Output of a DFT surrogate for possibly hypothetical materials (not simulated directly):

Ag7As3CoFe in No. 193 / ML-r2SCAN meta-GGA / worst-axis ρ0λ: 52 ×10⁻¹⁶ Ω m²
Mg4Pt3Rh in No. 123 / ML-r2SCAN meta-GGA / worst-axis ρ0λ: 18.2 ×10⁻¹⁶ Ω m²
Ag5HfZn4 in No. 123 / ML-r2SCAN meta-GGA / worst-axis ρ0λ: 15.6 ×10⁻¹⁶ Ω m²
Cr4Ge2Mo4Pt9Zn in No. 123 / ML-r2SCAN meta-GGA / worst-axis ρ0λ: 45.9 ×10⁻¹⁶ Ω m²
BiLa2Rh5Sc2 in No. 127 / ML-r2SCAN meta-GGA / worst-axis ρ0λ: 41.6 ×10⁻¹⁶ Ω m²
Cr3Rb2V3 in No. 155 / ML-r2SCAN meta-GGA / worst-axis ρ0λ: 131 ×10⁻¹⁶ Ω m²
IrMg3Pd in No. 63 / ML-r2SCAN meta-GGA / worst-axis ρ0λ: 20.9 ×10⁻¹⁶ Ω m²
ordered CaMg0.5Zn0.5 in No. 63 / ML-r2SCAN meta-GGA / worst-axis ρ0λ: 20.1 ×10⁻¹⁶ Ω m²
La2NiP3Rh4 in No. 115 / ML-r2SCAN meta-GGA / worst-axis ρ0λ: 57 ×10⁻¹⁶ Ω m²
Ag2Sr3Zr9 in No. 71 / ML-r2SCAN meta-GGA / worst-axis ρ0λ: 52 ×10⁻¹⁶ Ω m²
Co5Zn in No. 12 / ML-r2SCAN meta-GGA / worst-axis ρ0λ: 10.0 ×10⁻¹⁶ Ω m²
BiNiSr3 in No. 14 / ML-r2SCAN meta-GGA / worst-axis ρ0λ: 181 ×10⁻¹⁶ Ω m²
Ba2Pt2Zn3 in No. 12 / ML-r2SCAN meta-GGA / worst-axis ρ0λ: 29.8 ×10⁻¹⁶ Ω m²
La2Ni9Sn in No. 123 / ML-r2SCAN meta-GGA / worst-axis ρ0λ: 34.1 ×10⁻¹⁶ Ω m²
GaAuZn6 in P4/mmm / ML-r2SCAN meta-GGA / worst-axis ρ0λ: 8.9 ×10⁻¹⁶ Ω m²
In3Ni2 in R-3 / ML-r2SCAN meta-GGA / worst-axis ρ0λ: 19.3 ×10⁻¹⁶ Ω m²